formula, space group, system, functional, remark, result
La2N2Zn, I4/mmm, -, ML-DFT (r2SCAN), -, ωp 3.50 eV
Bi, R-3m, dilute solid solution of titanium, ML-r2SCAN+rVV10, -, heat of solution with respect to the pure elemental solute 1.36 eV
"non-crystalline Si–Al–Y–O–N (20.5 at.% Si, 10.6 at.% Al, 5.5 at.% Y, 59.5 at.% O and 3.8 at.% N)", -, -, ML-DFT (r2SCAN), a learned potential made the glass, dielectric constant κ (static) 7.14
TlNbB2O6, Pna21, "neutral O vacancy, O-rich", ML-hybrid DFT (HSE06), -, energy of formation 5.55 eV
amorphous SiO2/HfO2 gate stack with 75% Ti–25% Tm oxide dipole layer, -, -, ML-DFT (r2SCAN), a learned potential made the glass; this method failed a lab check; the HfO2 is largely crystalline, threshold-voltage change (ΔVTH) -0.074 V
Se7Sn3, C2, -, ML-r2SCAN+rVV10, -, heat of formation -0.32 eV atom⁻¹
c-BN (001) covered by La3In, -, -, ML-r2SCAN with HSE06 band edges, this method failed a lab check, ΦBn 3.62 eV
AlN (0001) covered by VNi2Ga, -, -, ML-DFT (r2SCAN), -, interface energy 2.19 J m-2
Au3La2Sc2Si3, Pmn21, -, ML-DFT-PBEsol, -, bulk elastic modulus 99 GPa
La2Se2S, Cmc21, -, ML-hybrid DFT (HSE06), -, estimated Eg 1.88 eV
ZnSTe (Te fraction 0.75)/Hg0.125Zn0.125Cd0.3125Mg0.4375Se heterostructure on a (001) InP substrate, -, -, ML-HSE06 + spin-orbit coupling, this method failed a lab check, valence band step from the second layer to the first layer 0.95 eV
non-crystalline Ti15.8Al10.2Zr9.1O65, -, -, ML-r2SCAN+rVV10, a learned potential made the glass, energy of formation ΔEf -3.38 eV atom⁻¹
Ca7Ga7CuPd6, P63, -, ML-DFT (r2SCAN), -, heat of formation -0.70 eV atom⁻¹
TaNiGa, Pnma, (110) surface, ML-RPBE, -, RPBE ΔE_ads(*N) -1.57 eV
(010)-oriented As2MgO6 surface, Cmc21, -, ML-DFT (r2SCAN), -, surface energy per unit area 0.78 J m-2
Al4As4O18Pb, P6222, -, ML-DFT (r2SCAN), -, electron effective mass m* 0.58 m_0